Machine-learning estimates, not calculations

Within ML-HSE06, an extra, interstitial N atom beside Sn at a Hf site in monoclinic HfO2 (remark: shallow levels aren't counted) is found to have a E(+1/-1) − E_VBM of 2.56 eV.